# Learned estimates of DFT results (not calculations)

We ran ML-r2SCAN+rVV10 on a-C52H25Al19N4 (mass density 2.179 g cm⁻³) (remark: a learned potential made the glass) and found that its Young's modulus of elasticity is 170 GPa.

When amorphous Pb60Co23Ba17 oxide is calculated with ML-r2SCAN+rVV10 (remark: a learned potential made the glass), the per-atom formation energy is -1.56 eV per atom.